Estimates, from a fitted model

ML-estimated modulus of rigidity [gigapascals]:
Mo₂GeC: 100
Mn0.976Fe0.011B0.003Mg0.001CO3: 47
S₀.₁Co₀.₉: 75
Ta₄GaC₃: 140
Ti₆PPdC₄: 110
ZrY₂: 26
Al₀.₄₁₆In₀.₃₈₄Co₆.₃₂W₀.₈₈ (space group Pm3̄m): 90
TlMoP: 26